ML-r2SCAN shifted to the HSE06 gap gives triclinic C₄H₁₀ClNO [P1̄] a birefringence at long wavelengths of 0.056.

ML-r2SCAN+rVV10 shifted to the HSE06 gap gives monoclinic C₈H₈I₂CoN₄S₂ [C2/c] a birefringence at long wavelengths of 0.30.

ML-r2SCAN+rVV10 shifted to the HSE06 gap predicts that K5AgAs2 [P63/mmc] has a birefringence at long wavelengths of 0.54.

ML-r2SCAN+rVV10 shifted to the HSE06 gap predicts that rhombohedral K₃AgAu₂Cl₆ [R3m] has a birefringence at long wavelengths of 0.118.

ML-r2SCAN+rVV10 shifted to the HSE06 gap predicts that trigonal CaMg₂P₂ [P3̄m1] has a birefringence at long wavelengths of 0.039.

ML-r2SCAN shifted to the HSE06 gap predicts that tetragonal YCdAsO [P4/nmm] has a birefringence at long wavelengths of 0.129.

ML-r2SCAN shifted to the HSE06 gap gives monoclinic Cs₂RbVO₄ [P2₁/m] a birefringence at long wavelengths of 0.0195.

ML-r2SCAN+U shifted to the HSE06 gap gives monoclinic SnMoF₆ [C2/m] a birefringence at long wavelengths of 0.052.

ML-r2SCAN shifted to the HSE06 gap + spin-orbit coupling gives tetragonal LaAtW₂N₄O₁₅ [P4/nmm] a birefringence at long wavelengths of 0.135.

ML-r2SCAN+rVV10 shifted to the HSE06 gap gives monoclinic K₃Y₂ScSe₆ [C2/m] a birefringence at long wavelengths of 0.133.

ML-r2SCAN shifted to the HSE06 gap gives triclinic Er₂Ir₄SO₁₄ [P1̄] a birefringence at long wavelengths of 0.65.

ML-r2SCAN+rVV10 shifted to the HSE06 gap gives C8H20N2O10 [P21/c] a birefringence at long wavelengths of 0.095.

ML-r2SCAN shifted to the HSE06 gap + spin-orbit coupling predicts that RuSbAs [Pmn21] has a birefringence at long wavelengths of 0.52.

ML-r2SCAN+rVV10 shifted to the HSE06 gap predicts that CsNaHgS2 [Cmme] has a birefringence at long wavelengths of 0.222.

ML-r2SCAN+U shifted to the HSE06 gap predicts that monoclinic NaSrCoF₆ [P2₁/c] has a birefringence at long wavelengths of 0.0223.

ML-r2SCAN shifted to the HSE06 gap predicts that YMg4ScAlInO10 [P-1] has a birefringence at long wavelengths of 0.033.